Machine-learning estimates, not calculations

| formula | symmetry | case | method | result |
|---|---|---|---|---|
| AlAs | - | +1 state of interstitial Bi, zinc-blende | ML-HSE06 | migration barrier 1.21 eV |
| SiC | P63mc | lanthanum migration by the interstitial mechanism, 4H, charge +1 | ML-estimated r2SCAN | migration barrier 2.34 eV |
| Si2N2O | Cmc21 | interstitial C atom, q = 0, orthorhombic | ML-predicted r2SCAN | rate-limiting migration barrier 1.95 eV |
| cubic BN | - | diffusing Co interstitials with charge +1 | surrogate r2SCAN | migration enthalpy 1.32 eV |
| CdTe | F-43m | Pd migration by the interstitial mechanism, zinc-blende, charge +1 | ML-r2SCAN | diffusion barrier 0.33 eV |
| β-Si3N4 | - | Zn_int, q = +2 | ML-predicted r2SCAN | migration energy 0.06 eV |
| GaP | F-43m | Ge migration by the interstitial mechanism, zinc-blende, charge 0 | surrogate r2SCAN | long-range migration barrier 0.81 eV |
| ZrO2 | P21/c | C interstitial, q = +2, monoclinic | ML-estimated HSE06 | migration barrier 1.37 eV |
| In0.5Ga0.5As, with In and Ga in alternate (001) planes (the real alloy is mostly random) | - | interstitial Zn atom with charge 0 | estimated r2SCAN | migration energy 0.57 eV |
| Al2O3 | C2/m | migration of interstitial tantalum, θ-phase, charge +1 | ML-predicted r2SCAN | migration enthalpy 0.96 eV |
| ZnO | P63mc | Zr migration by the vacancy mechanism, wurtzite, on Zn's site, paired with a vacancy of Zn, charge 0 | ML-r2SCAN | migration barrier 1.45 eV |
| zinc-blende ZnSe | - | +2 state of the interstitial Ge atom | surrogate HSE06 | migration barrier 0.94 eV |
| GaAs | F-43m | vacancy-mediated Br diffusion, zinc-blende, on As's site, paired with a vacancy of As, charge +3 | ML-HSE06 | hopping barrier for long-range diffusion 2.45 eV |
| BAs | F-43m | vacancy-mediated Nb diffusion, zinc-blende, on B's site, paired with a vacancy of B, charge +2 | surrogate r2SCAN | long-range migration barrier 4.06 eV |
| Nb | Im-3m | N in interstitial configuration, bcc | surrogate r2SCAN | migration barrier 1.29 eV |
| LiTaO3 | R3c | interstitial Sn diffusion, rhombohedral, charge 0 | surrogate r2SCAN | rate-limiting migration barrier 0.93 eV |